hexagonal CaIn$_6$Se$_3$S$_9$ (P6$_3$, no. 173) / ML-r2SCAN and r2SCAN+rVV10 / electronic permittivity: 6.95
LiMgN (Pnma) / ML-DFT-r2SCAN / electronic permittivity: 4.65
orthorhombic BaGa$_2$Te$_2$Se$_2$ (Cccm, no. 66) / ML-r2SCAN and r2SCAN+rVV10 / electronic permittivity: 6.40
tetragonal FrNa$_3$DyCl$_5$F$_6$ (P4$_1$, no. 76) / ML-r2SCAN and r2SCAN+rVV10 / electronic permittivity: 2.58
tetragonal CuBeO$_2$ (I$\bar{4}$2d, no. 122) / ML-HSEsol / electronic permittivity: 4.16
SiSe (C2) / ML-DFT-HSE06 / electronic permittivity: 6.68
orthorhombic AgBBr$_4$ (Aem2, no. 39) / ML-r2SCAN and r2SCAN+rVV10 / electronic permittivity: 3.48
rhombohedral ZnCdO$_2$ (R$\bar{3}$m, no. 166) / ML-HSEsol / electronic permittivity: 4.87
monoclinic La$_3$SnO$_2$N$_3$ (C2/c, no. 15) / ML-DFT-r2SCAN / electronic permittivity: 6.33
monoclinic RhGe$_2$F$_6$ (C2/c, no. 15) / ML-r2SCAN+U+rVV10 and HSE06 / electronic permittivity: 2.94
orthorhombic BaTi$_2$O$_4$ (Immm, no. 71) / ML-DFT-HSE06 / electronic permittivity: 5.53
Si14H10O6U (C2/m) / ML-r2SCAN and r2SCAN+rVV10 / electronic permittivity: 4.83
monoclinic MgMn$_2$ZnGa$_2$O$_8$ (C2/m, no. 12) / ML-r2SCAN+U and HSE06 / electronic permittivity: 4.08
triclinic Li$_{15}$AlH$_{10}$N$_8$ (P1, no. 1) / ML-r2SCAN and r2SCAN+rVV10 / electronic permittivity: 3.19
rhombohedral ThSbF (R$\bar{3}$m, no. 166) / ML-DFT-r2SCAN / electronic permittivity by r2SCAN: 12.8
CsYSBr2 (Cmcm) / ML-DFT-r2SCAN / electronic permittivity by r2SCAN: 3.50